# Surrogate-model predictions for possibly hypothetical materials (not calculations)

1. cubic CoIn2O4 (cobalt indate) (Fd-3m, cubic): ML-r2SCAN+U and HSE06 total (electronic + ionic) dielectric constant 9.7
2. Y6Sc2Al3GaO18 (C2/m): ML-r2SCAN+U and HSE06 total (electronic + ionic) dielectric constant 19.5
3. rhombohedral ZnAlSbTe (R3m, rhombohedral): ML-HSEsol total (electronic + ionic) dielectric constant 10.7
4. Li2Cd2O3 (R-3m): ML-r2SCAN, with HSE06's ε∞ total (electronic + ionic) dielectric constant 14.4
5. triclinic BaAl2ThO6 (P-1, triclinic): ML-DFT-r2SCAN total (electronic + ionic) dielectric constant 16.6
6. orthorhombic Li4AlBF10 (Immm, orthorhombic): ML-DFT-r2SCAN total (electronic + ionic) dielectric constant 5.61
7. triclinic Y4Bi2O9 (P1, triclinic): ML-r2SCANh total (electronic + ionic) dielectric constant 15.6
8. trigonal RbIn(SO4)2 (P-3, trigonal): ML-r2SCAN+U and HSE06 total (electronic + ionic) dielectric constant 6.20
9. monoclinic BaSrCe2O6 (Pm, monoclinic): ML-DFT-r2SCAN total (electronic + ionic) dielectric constant 29.5
10. tetragonal Fe2MoO6 (P42/mnm, tetragonal): ML-DFT-r2SCAN total (electronic + ionic) dielectric constant 74
11. rhombohedral LiThNSe (R-3m, rhombohedral): ML-DFT-r2SCAN total (electronic + ionic) dielectric constant 17.3
12. hexagonal CaTcO3 (P63/mmc, hexagonal): ML-r2SCAN and HSE06 total (electronic + ionic) dielectric constant 31.6
13. triclinic Ba2Sc3GaO8 (P1, triclinic): ML-DFT-r2SCAN total (electronic + ionic) dielectric constant 19.3
14. tetragonal RbMg4As3 (P4/mmm, tetragonal): ML-r2SCAN+rVV10 total (electronic + ionic) dielectric constant 13.3
15. monoclinic Cs2Mo2O7 (cesium dimolybdate) (Pm, monoclinic): ML-r2SCAN+U and HSE06 total (electronic + ionic) dielectric constant 8.7
16. orthorhombic SnGe4Se5 (Pnma, orthorhombic): ML-DFT-r2SCAN total (electronic + ionic) dielectric constant 24.2